README: all listed values are machine-learned estimates of what the stated method would give and should not be cited as calculations or measurements. Some random noise has been added.

In surrogate r2SCAN+rVV10, the work of separation (relaxed separated slabs minus the joined interface, per unit area, with the impurity on its preferred side) associated with Cd(0001) in contact with B-terminated aluminium diboride-structured ScB₂(112̄1) across an interface containing C at 2/3 monolayer coverage (remark: this method has passed no lab check, and failed one on pairs that react) is about 0.2 J/m².
Turning to one Be atom in place of a host Ge atom at the junction of Pt₃Sn (relaxed from COD 1523555) and Ge(001) (remark: an idealized interface), the surrogate r2SCAN meta-GGA segregation energy (dopant energy at the best interface site minus that inside the semiconductor) amounts to about -0.64 eV.
In surrogate r2SCAN meta-GGA, the relaxed interfacial work of separation associated with the NiAl(110)/anti-rutile-structured Ti₂N(110) boundary decorated with N impurities at 6.3e14 cm⁻² (remark: not checked against measurements) is 1.7 J/m².
For the total binding energy of a complex of one vacancy and one In and two Sb on adjoining lattice sites in diamond-cubic Ge (Fd-3m, no. 227) (remark: all defects neutral), surrogate HSE06 hybrid DFT yields 4.5 eV.
For reference, the surrogate r2SCAN meta-GGA work of separation (relaxed, with the impurity staying on whichever surface gives the lower energy) for NiAl(110) on rock salt-structured HfN(001) with N impurities at 6.5e14 cm⁻² between them (remark: not checked against measurements) is 2.2 J/m².
Density functional theory with surrogate r2SCAN meta-GGA puts the segregation energy (final minus initial energy as the dopant leaves the semiconductor interior for the best interface site) for a single Mo interstitial at the junction of PdCoO₂ (delafossite) and Si(111) (remark: an idealized interface) at -0.3 eV.
